Machine-learned estimates follow: all values approximate what the named method would give, and none is a calculation or measurement. Some random noise has been added.

In this work, the defect binding energy (pair and separate parts all uncharged, positive means bound) for the 1NN complex of the Ce vacancy with Fe substituting for Ce in CeO2 at the ML-estimated HSE06 level is about -0.14 eV.
According to ML-estimated HSE06, the trap binding energy (last interstitial only, all species neutral, positive if trapped) for an extra Ru atom between lattice sites trapped by a dopant-vacancy complex of composition P3V in Ge equals 3.9 eV.
What does ML-estimated r2SCAN give for the work of separation (relaxed separated slabs minus the joined interface, per unit area, with the impurity on its preferred side) of Zr(0001) on Hf-ended aluminium diboride-type HfB2(0001) with 3.4 atoms/nm² of H where the two meet (remark: not checked against measurements)? 3.54 J/m².
Going by ML-estimated r2SCAN, the segregation energy per dopant atom for an interstitial Zr atom at the buried interface of Hf4CuSi4 (relaxed from COD 7213544)-covered SiGe(110) (remark: an idealized interface) should be -3.42 eV.
Property: defect-pair binding energy (all species neutral, positive for attraction); system: a pair of adjacent defects in SiGe (F-43m) comprising Ru on the Ge sublattice and Bi on the Ge sublattice; ML-estimated HSE06 value: 1.8 eV.
In the ML-estimated r2SCAN description of an interstitial Cr atom at the plane of contact between amorphous Hf0.5Zr0.5O1.45N0.36 and Si(001) (remark: an idealized interface; a learned potential made the glass), the dopant segregation energy is -0.2 eV.
Property: binding energy (cost of moving the two defects far apart, all species neutral); system: SiGe, ordered as zinc blende (the real alloy is random) with Ba occupying one Si site sitting right next to a single Sc interstitial; ML-estimated HSE06 value: 2.7 eV.
System: the Au_i defect at the V3Ge/Si(001) interface (remark: an idealized interface); functional: ML-estimated r2SCAN; interfacial segregation energy (energy at the preferred interface site, taking the semiconductor interior as zero): about -3.3 eV.
The ML-estimated HSE06 defect-defect binding energy for a defect pair in SiGe with a single Sb atom replacing Ge next to Sc substituting for Ge (remark: all defects neutral) is about 1.13 eV.
When Sc at an interstitial site and a single Pt atom replacing B side by side in BAs is treated with ML-estimated HSE06, the pair binding energy (energy of the isolated neutral defects minus that of the neutral pair) is 0.76 eV.
With ML-estimated HSE06, the pairwise binding energy for the nearest-neighbour pair of one As atom in place of a host Si atom and an extra Cu atom between lattice sites in SiGe, ordered as zinc blende (the real alloy is random) (remark: all defects neutral) is about 0.64 eV.
With the ML-estimated r2SCAN functional, the interfacial segregation energy for the C interstitial at an interface site in the Ta/SiGe(110) stack (remark: an idealized interface) works out to about -2.65 eV.
The ML-estimated HSE06 functional places the defect-pair binding energy (all species neutral, positive for attraction) for an interstitial Li atom directly beside a single O interstitial in SiGe, ordered as zinc blende (the real alloy is random) at 0.96 eV.
We consider the V3Ge/Si(001) interface with a substitutional Al atom (remark: an idealized interface), for which the ML-estimated r2SCAN interfacial segregation energy is about -1.4 eV.
For Se occupying one Ge site immediately neighbouring a substitutional Mo atom in germanium, we find the ML-estimated HSE06 neutral complex binding energy to be 1.72 eV.
For the trap binding energy (last interstitial only, all species neutral, positive if trapped) of the defect in silicon made by adding the Ag interstitial to a vacancy decorated with four Al on adjacent substitutional sites, ML-estimated HSE06 yields 3.0 eV.
